ML-DFT-r2SCAN predicts that Ba2Pt4CuSb3 [P-4m2] has a plasma energy of 3.99 eV. ML-r²SCAN with HSE06's shift predicts that non-crystalline Si0.83Sr0.1Al0.07O1.86 (remark: a learned potential made the glass; this method failed a lab check) has a predicted E_g (Tauc) of 6.97 eV.